Predictions of a model fitted to DFT for materials that may not exist.

When rhombohedral K6SmEuF12 (space group R3) is calculated with ML-r²SCAN+rVV10 (remark: 4f moments left out), the magnetisation μ_0M is 0.21 T.

When tetragonal BeSi4Sn2HgAs8 (space group I-42m) is calculated with ML-HSE06 hybrid DFT, the estimated band gap with SOC is 0.6 eV.

When Sr4TcFe3O12 (space group Im-3m) is calculated with ML-r2SCAN meta-GGA, the magnetisation μ_0M is 0.02 T.

When Lu2ZnSe4 (space group Pnma) is calculated with ML-r²SCAN+rVV10 shifted to the HSE06 gap, the direct optical absorption onset E_onset at 1 μm⁻¹ is 3.2 eV.